Estimated by a model fitted to DFT

* monoclinic HfO2 [P21/c], Ti on Hf's site next to interstitial Fe: surrogate HSE06 binding energy for Fermi energy at the conduction band edge (positive = bound) 0.1 eV